Estimates, from a fitted model

For each compound: ML-estimated thermal conductivity [W m⁻¹ K⁻¹]; ML-estimated highest optical phonon frequency [cm⁻¹]
BaSnZr3Se9: 0.71 267
thallium silver sulfide (Tl3AgS2): 0.45 240
B0.3Si0.7 [R-3m]: 39 716
I2O7: 5.6 910
Cs2B8O13: 3.4 1624
potassium tantalum selenide (KTaSe3) [P21/c, no. 14]: 0.78 264
lanthanum cobalt phosphide (La3Co3P4) [I-43d, no. 220]: 3.5 348
lanthanum magnesium aluminum oxide (LaMgAl3O7): 3.2 897
aluminum silver selenide (Al2Ag2Se7): 0.64 373
LuGeBiO5: 1.8 835
BaAl2GeSe6 [R3, no. 146]: 0.69 397
Na2Te3Ti: 0.65 272
Yb1.62Sc0.38Si2O7: 3.9 1046
samarium copper antimonide (SmCuSb): 4.4 186
PrRb3Br6: 0.59 171
Y2Tm2Lu2Si6O21: 4.2 1072
rubidium holmium hafnium oxide (RbHoHf2O6): 3.1 795
CrAsO4: 9 944
silver selenide (Ag3Se2): 0.38 200
K4Ce2C5O15: 2.0 1468
Sr3B10I2O17: 2.6 1621
RbI0.92Br0.08: 1.5 85.4
ZrIrBi intermetallic: 6.5 189
lanthanum cobalt antimonide (LaCoSb): 1.8 218